At the ML-r2SCAN level, the (0001) surface of ZnHf4(AsO4)6 in R-3 shows an estimated energy gap at the surface of 4.55 eV.
At the ML-r2SCAN level, the (211) surface of K2GaSiTe5Se in I4/mcm shows an estimated energy gap at the surface of 0.91 eV.
According to ML-r2SCAN, the (10-11) surface of ScAlO3 in R-3c has an estimated energy gap at the surface of 4.22 eV.
According to ML-r2SCAN, the (01-12) surface of LiSbO3 in R-3 has an estimated energy gap at the surface of 3.19 eV.